Output of a DFT surrogate (not simulated directly):

ML-r2SCAN with HSE06 band edges run on Ta29AsN50 in R32, missing N atom, in the growth regime where the defect forms most readily (remark: further charges may be stable) finished: formation energy (E_F = E_g/2) = 0.81 eV